Machine-learning estimates for known or invented materials (not first-principles results)

Calculations on a V_As center in Fe₂ZnGeAs₄ (space group I-4) with ML-HSE06 (remark: further charges may be stable) yield an acceptor ionization energy (0/-) of 0.6 eV.

Calculations on the (132) surface plane of Rh₄SnSb (space group Cmcm) with ML-RPBE yield an adsorption energy of OH calculated with the RPBE functional of 0.4 eV.

With ML-r2SCAN with HSE06 band edges, we obtain for a V_Te center in SrHfBe₆Co₃Te₁₂ (space group Cmm2) (growth conditions giving the lowest defect formation energy) (remark: further charges may be stable) an E_form (EF at midgap) of 2.8 eV.

Calculations on amorphous Cu-Fe-P (22 at.% Fe and 19 at.% P, balance Cu) with ML-r2SCAN (remark: a learned potential made the glass; the modulus is about 15% above a fully relaxed glass's) yield a Young's modulus (Y) of 100 GPa.

With ML-r2SCAN, we obtain for Mg₈GaSn₂ (space group C2/m) a shear modulus of 18 GPa.

Calculations on amorphous zinc aluminum silicon phosphorus oxide (Zn₀.₄₈Al₀.₂₉Si₀.₁₈P₀.₀₅O₁.₄) with ML-r2SCAN with HSE06's shift (remark: a learned potential made the glass; this method failed a lab check) yield an estimated optical band gap Eg from the Tauc plot of 4.0 eV.

Calculations on TcMn₂Ti (space group Pnma) with ML-PBEsol yield an enthalpy of formation of -0.2 eV per atom.

Calculations on the Li_As + As_Li antisite pair in LiCaAsO₄ (space group Cmcm) (charge: 0) with ML-r2SCAN yield an energy cost of swapping two nearby atoms of 4.4 eV.

Calculations on CoPt3O4 (space group Cmmm) with ML-HSE06 yield an estimated band gap of 0.1 eV.

With ML-HSE06 + SOC, we obtain for the InP₀.₀₆₂₅Sb₀.₉₃₇₅/cadmium telluride interface on a (001) InAs substrate (remark: this method failed a lab check) a conduction band lineup (CdTe measured from InP₀.₀₆₂₅Sb₀.₉₃₇₅) of 0.4 eV.

Calculations on a V_F center in La(N₃)F₂ (space group Ibam) with ML-r2SCAN (remark: further charges may be stable) yield a (+/0) charge transition level above the VBM of 4.3 eV.

Calculations on NaY₁₆Si₁₅O₄₈ (space group P1) with ML-r2SCAN yield a K0 of 126 GPa.

With ML-r2SCAN, we obtain for the Mg₃Re/a-ZrO₂ interface (remark: a learned potential made the glass) a rigid work of separation of 2.0 J/m^2.

With ML-r2SCAN+rVV10 with HSE06 band edges, we obtain for a V_Se center in Ag₂ZnSiPoSe₃ (space group Cm) (growth conditions giving the lowest defect formation energy) (remark: further charges may be stable) an E_form (EF at midgap) of 1.4 eV.

Calculations on the In₀.₂₅Ga₀.₇₅As/InAs₀.₁₈₇₅P₀.₈₁₂₅ interface on a (001) In₀.₆₂₅Al₀.₃₇₅As substrate with ML-HSE06 + SOC (remark: this method failed a lab check) yield a conduction band lineup (InAs₀.₁₈₇₅P₀.₈₁₂₅ measured from In₀.₂₅Ga₀.₇₅As) of 0.2 eV.

Calculations on the InOBr homobilayer with ML-r2SCAN+rVV10 (remark: this method failed a lab check) yield a separation work of 0.21 J/m^2.

Calculations on ordered Cd₀.₂Zn₀.₈S (space group P3m1) with ML-r2SCAN yield a static k value of 9.

With ML-r2SCAN, we obtain for the (31-1) surface plane of thortveitite-type Cu₂As₂O₇ a surface formation energy of 0.5 J/m^2.

Calculations on Mg on In's site in ZnIn2SnO6 (space group R3) with an ML model of the study of a defect (r2SCAN, against HSE06's band edges) (remark: further charges may be stable) yield a defect formation energy E_f (EF at midgap, most favorable chemical potentials) of 1.4 eV.

With ML-r2SCAN+U, we obtain for Na₄Co₇(VO₄)₆ (space group Cm) an estimated band gap of 2.0 eV.

Calculations on an Oᵢ center in Hg₃SrO₄ (space group Pmn2₁) (growth conditions giving the lowest defect formation energy) with ML-r2SCAN with HSE06 band edges (remark: further charges may be stable) yield an E_form (EF at midgap) of 1.4 eV.

Calculations on Ca₂Cr₂Cu₂Ge₇ (space group P6/m) with ML-r2SCAN yield a plasma frequency ωp of 2.1 eV.

With ML-r2SCAN+rVV10 with HSE06 band edges, we obtain for a thallium (0001) contact to single-layer MoSSe (Se side down) (remark: this method failed a lab check) an electron injection barrier of 0.5 eV.

With ML-PBEsol, we obtain for Zr₅CuCo₃ (space group P-62m) an estimated band gap of 0.0 eV.

With ML-r2SCAN, we obtain for Sr₁₂PdSn₅O₂₄ (space group P-1) an ion-clamped dielectric constant (r²SCAN) of 4.0.

Calculations on Pd5ZnSe (space group P4/mmm) with ML-r2SCAN yield a bulk resistivity at room temperature of 28 uOhm cm.

With ML-r2SCAN, we obtain for the (111) surface plane of HfGa₄O₈ (space group C2/m) a valence band maximum below the vacuum level of 7.2 eV.

Calculations on BaGa2Si2S8 (space group P21/c) with ML-r2SCAN yield an electron effective mass of 1.2 m_e.

With ML-r2SCAN, we obtain for Ti2Rh5Ge (space group Pbam) a plasma frequency ωp of 2.5 eV.

With ML-r2SCAN+rVV10, we obtain for the (012) surface plane of V₆Hg₁₅S₁₈O₄ (space group Pc) a surface formation energy of 0.3 J/m^2.

Calculations on CsCaWReO₈ (space group P2/c) with ML-r2SCAN yield a shear modulus of 16 GPa.

Calculations on Sc₁₀MnTe₉Se₇ (space group C2) with ML-r2SCAN+rVV10 yield an effective mass of a hole (m*h) of 0.7 m_e.